Approximate values from a learned model for possibly hypothetical materials (not calculations)

interface of β-Al₀.₂₅In₀.₅Ga₁.₂₅O₃ with β-Al₀.₇₅In₀.₂₅GaO₃ grown on β-In₀.₂₅Ga₁.₇₅O₃(010) by an ML model of a dielectric-dependent hybrid+SOC (remark: this method failed a lab check) → valence band offset (β-Al₀.₂₅In₀.₅Ga₁.₂₅O₃ relative to β-Al₀.₇₅In₀.₂₅GaO₃) 0.09 eV
Cu₂GaSnPS₃ (space group No. 8), neutral copper vacancy defect (VCu), Cu-rich conditions by ML-r2SCAN → defect formation enthalpy ΔHf 0.48 eV
a-Zr₀.₄₇Al₀.₂₈Si₀.₂Hf₀.₀₅Ox by ML-r²SCAN+rVV10 (remark: a learned potential made the glass) → Young's modulus E 123 GPa
BePt₂S₃ (space group No. 119) by ML-r²SCAN+rVV10 → effective mass (holes) 0.89 m₀